Estimates only: a machine-learned model predicted what each named method would give, and no value below is a calculation or measurement. Some random noise has been added.

Within surrogate HSE06, the pair binding energy for the nearest-neighbour pair of a single Zr interstitial and Re on a host lattice site in Si (remark: all defects neutral) comes to 1.7 eV.
Within the surrogate HSE06 approximation, the total binding energy (fully separated minus clustered, neutral charge states throughout) for a dopant-vacancy complex of composition GaAs3V in Si (Fd-3m) takes the value 6.65 eV.
For the binding energy (separated minus paired, all defects neutral) for substitutional S on the Si site with Ag on the Ge sublattice as its nearest neighbour in SiGe, ordered as zinc blende (the real alloy is random), the surrogate HSE06 value is 2.3 eV.
The surrogate HSE06 pair binding strength (energy by which the neutral pair lies below its separate neutral constituents) for a single Nb interstitial immediately neighbouring a substitutional Sn atom in germanium is 0.7 eV.
Modelling the nearest-neighbour configuration of an extra H atom between lattice sites and the Mg_Ge substitutional defect in germanium with surrogate HSE06, one finds that the pair binding strength (energy by which the neutral pair lies below its separate neutral constituents) is about 1.7 eV.
For the nearest-neighbour pair of Ga on the Si sublattice and one La atom in place of a host Ge atom in SiGe (F-43m), the pair binding strength (energy by which the neutral pair lies below its separate neutral constituents) expected from surrogate HSE06 is 0.98 eV.
If surrogate HSE06 is used for the O_Ge substitutional defect and the Mg-on-Si substitution on neighbouring sites in SiGe, ordered as zinc blende (the real alloy is random), the resulting complex binding energy (sum of the two neutral formation energies minus that of the neutral pair) is 2.8 eV.
The predicted binding energy (neutral pair relative to its separate neutral parts, positive if bound) for the nearest-neighbour configuration of N on a host lattice site and Mg on the Si sublattice in silicon, using surrogate HSE06, is 2.76 eV.
We consider a monovacancy with four Sn substituted in its first shell in Ge after capturing Co at an interstitial site, for which the surrogate HSE06 trap binding energy (last interstitial only, all species neutral, positive if trapped) is 1.3 eV.
The entry for the nearest-neighbour configuration of a substitutional Ga atom and the Pt-on-Si substitution in Si records the surrogate HSE06 association energy (energy released on pairing, with all species neutral) as about 0.3 eV.
For reference, the surrogate HSE06 incremental interstitial binding energy for the complex formed when a single Cu interstitial joins a monovacancy with one Ge substituted in its first shell in Si (Fd-3m) (remark: all defects neutral) is about 3.88 eV.
In surrogate HSE06, the interstitial binding energy (relative to the existing neutral cluster and a distant neutral interstitial, positive if bound) associated with an interstitial Cu atom trapped by the Ga3V cluster in Ge is 2.8 eV.
Modelling a vacant lattice site directly beside a substitutional Re atom in silicon with surrogate HSE06, one finds that the association energy (energy released on pairing, with all species neutral) is 2.5 eV.
Density functional theory with surrogate HSE06 puts the cluster binding energy (isolated neutral vacancy and dopants minus the neutral cluster) for a vacancy with two As and two Ga on neighbouring lattice sites in Si at 6.40 eV.
The surrogate HSE06 binding energy of the added interstitial for the defect in silicon made by adding an extra Li atom between lattice sites to the Zn4V complex (remark: all defects neutral) is 1.3 eV.
The surrogate HSE06 prediction for the defect-defect binding energy of the nearest-neighbour pair of the Bi_Si substitutional defect and a single Ca atom replacing Si in silicon (remark: all defects neutral) is about 2.2 eV.
